| Compound | Symmetry | Functional | Result |
|---|---|---|---|
| strontium gallium tantalate | No. 87 | ML-r²SCAN | orientation-averaged linear expansion coefficient α(300 K) 8.8 ppm/°C |
| LaTi3N4 | P63/mmc | ML-r2SCAN, quasi-harmonic to first order | r²SCAN orientation-averaged coefficient of linear thermal expansion at 300 K 8.7 ppm/°C |
| FeCuF6 | R-3 | ML-r2SCAN+U | orientation-averaged linear expansion coefficient α(300 K) 20.7 ppm/°C |
| Pd6CrMg | No. 123 | ML-r2SCAN, quasi-harmonic to first order | r²SCAN orientation-averaged coefficient of linear thermal expansion at 300 K 12.8 ppm/°C |